amorphous Zn0.7Al0.3O0.84N0.21 on 4H-SiC; ML-r2SCAN with hybrid band edges (remark: a learned potential made the glass; this method failed a lab check); electron barrier -1.17 eV
amorphous BLaO3 on monolayer MoSe2; ML-r2SCAN with hybrid band edges (remark: a learned potential made the glass; this method failed a lab check); electron barrier 3.23 eV
amorphous lanthanum oxide on 4H-SiC; ML-r2SCAN with hybrid band edges (remark: a learned potential made the glass; this method failed a lab check); electron barrier 0.02 eV
amorphous Zr0.6Ta0.4O2.2 on gallium nitride; ML-r2SCAN with hybrid band edges (remark: a learned potential made the glass; this method failed a lab check); electron barrier 1.32 eV
amorphous B0.8Si0.2O1.6 on SiGe3; ML-r2SCAN with hybrid band edges (remark: a learned potential made the glass; this method failed a lab check); electron barrier 4.42 eV
amorphous lutetium titanate on 4H-SiC; ML-r2SCAN with hybrid band edges (remark: a learned potential made the glass; this method failed a lab check); electron barrier -0.16 eV
amorphous Ge0.8B0.2O1.38N0.35 on silicon; ML-r2SCAN with hybrid band edges (remark: a learned potential made the glass; this method failed a lab check); electron barrier 0.83 eV
amorphous La0.8Hf0.2O1.6 on Si3Ge; ML-r2SCAN with hybrid band edges (remark: a learned potential made the glass; this method failed a lab check); electron barrier 2.10 eV
amorphous Ga0.6Hf0.4O1.7 on 4H-SiC; ML-r2SCAN with hybrid band edges (remark: a learned potential made the glass; this method failed a lab check); electron barrier -0.08 eV
amorphous Al0.8Ge0.2O1.37P0.15 on gallium nitride; ML-r2SCAN with hybrid band edges (remark: a learned potential made the glass; this method failed a lab check); electron barrier 2.50 eV
amorphous La0.8Hf0.2O1.37N0.15 on gallium nitride; ML-r2SCAN with hybrid band edges (remark: a learned potential made the glass; this method failed a lab check); electron barrier 1.49 eV
amorphous Al0.8B0.2O1.5 on 1L-WSe2; ML-r2SCAN with hybrid band edges (remark: a learned potential made the glass; this method failed a lab check); electron barrier 1.57 eV